| crystal | space group | method | predicted band gap [eV] |
|---|---|---|---|
| Mg2AlCuAu | P4/mbm | ML-r²SCAN | 0.00 |